BiAl27P26 (space group F-43m) / ML-r2SCAN / enthalpy of formation -0.72 eV per atom
TlCs7SbTe4F23 (space group P1) / ML-r2SCAN+rVV10 / enthalpy of formation -2.54 eV per atom